Output of a DFT surrogate for materials that may not exist:

an ML model of the study of adsorption in HSE06+D4 (starting from r²SCAN's structures) predicts that the (010) surface of Mg3Fe4Mo6O24 (P-1) has an adsorption energy of F by HSE06+D4 of -0.94 eV.